Estimates, from a fitted model

Table. ML-estimated average volume per atom [Å³].
K1 O7 P1 S1 = 13.6
Dy1 Ir4 Sb6 = 21
CsSmP2S7 = 26
Li1.9Na0.1GeF6 = 10.7
Ba1 O8 P2 Si1 (C2/m, no. 12) = 12.4
Cr2 H6 O13 S1 Te2 = 11.0
Ge1 Pd2 Y1 = 17.8
Na2BePbO4 = 11.9
Bi1 Ga1 H1 O9 P2 Rb1 = 13.2
Cs2NaV0.25P0.75O4 = 18.7
Ba2 Hf1 O6 Rh1 = 13.8
KTi3Ge2P6O25 = 13.4
Ba1 Nb2 Pt2 = 22
Al4OF10 = 10.3
Ce4Mo2O10.45B0.55 (P42/n) = 13.4
Ag1 Eu1 Ho1 Se3 = 25
In1 K1 S7 Ta2 = 25
In1 N1 O7 P2 (P21/c, no. 14) = 14.6
Y0.1Eu0.9Pd3S4 = 18.6
Bi5 Dy3 Mn1 (P63/mcm, no. 193) = 27
Ba6 H2 O13 Si3 = 15.2
H2 K3 O10 Tb1 Ti3 = 13.3
F3 N1 O2 Re1 = 15.3
Ba2NbRhO6 = 13.3